# Neural-network predictions for possibly hypothetical materials (not simulated directly)

ML-DFT-r2SCAN run on Sr2CaTa4O8Te (P21/m) finished: cohesive energy = 6.70 eV/atom
ML-r2SCAN+rVV10 run on Mg15Tl2SbS12 (I4/mmm) finished: cohesive energy = 3.74 eV/atom
ML-DFT-r2SCAN run on Ba2Pd3Ge3 (Pmmn) finished: cohesive energy = 4.23 eV/atom
ML-DFT-r2SCAN run on TaGa2Al (P4/mmm) finished: cohesive energy = 4.44 eV/atom
ML-r2SCAN+rVV10 run on LaU3Zn6Hg2Cl32 (P21) finished: cohesive energy = 3.33 eV/atom
ML-DFT-r2SCAN run on Zr2Ir3Ga5 (Ibam) finished: cohesive energy = 5.44 eV/atom
ML-DFT-r2SCAN run on Rh12Ga5 (I4/m) finished: cohesive energy = 5.08 eV/atom
ML-DFT-r2SCAN run on SrZn2CGe (I4mm) finished: cohesive energy = 3.38 eV/atom
ML-DFT-r2SCAN run on MgTi2IrN2 (R-3m) finished: cohesive energy = 5.98 eV/atom
ML-DFT-r2SCAN run on ordered Li0.8Cs0.2F (R-3m) finished: cohesive energy = 4.17 eV/atom
ML-DFT-r2SCAN run on Cs3Ag2YH9 (P-3m1) finished: cohesive energy = 2.42 eV/atom
ML-DFT-r2SCAN run on Y4Zr2SnRhO4 (P3m1) finished: cohesive energy = 6.35 eV/atom
ML-DFT-r2SCAN run on BaRuS3 (R-3m) finished: cohesive energy = 4.63 eV/atom
ML-DFT-r2SCAN run on Zn3CoSb12HPt16 (Amm2) finished: cohesive energy = 4.38 eV/atom
ML-DFT-r2SCAN run on TaWMn2 (Fm-3m) finished: cohesive energy = 5.47 eV/atom
ML-DFT-r2SCAN run on Sr2Ni3IrGa4 (P-4m2) finished: cohesive energy = 4.05 eV/atom
ML-DFT-r2SCAN run on LaAg2Zn4 (I4/mmm) finished: cohesive energy = 2.44 eV/atom
ML-r2SCAN+rVV10 run on Be2InSiSbTe2Se (Imm2) finished: cohesive energy = 3.56 eV/atom
ML-r2SCAN+rVV10 run on KCrSnS4 (Pm) finished: cohesive energy = 3.91 eV/atom
ML-r2SCAN+rVV10 run on Cs2Ba4Li2MgBr14 (R3m) finished: cohesive energy = 3.76 eV/atom
ML-r2SCAN+rVV10 run on La6AsIr2Se3 (C2/m) finished: cohesive energy = 6.01 eV/atom
ML-DFT-r2SCAN run on Cr2ThO3 (C2/m) finished: cohesive energy = 6.07 eV/atom
ML-DFT-r2SCAN run on ScIrNiZn (F-43m) finished: cohesive energy = 4.90 eV/atom
ML-DFT-r2SCAN run on Ba5Ru (C2/m) finished: cohesive energy = 2.72 eV/atom